# Properties predicted by machine learning (not calculations)

When 1L-ZrSe3 contacted by Td-WTe2 is calculated with ML-r²SCAN+rVV10, the unrelaxed work of separation is 0.29 J/m². When amorphous W61Pb34Na5 oxide is calculated with ML-r²SCAN+rVV10 (remark: a learned potential made the glass), the Young's modulus is 34.4 GPa.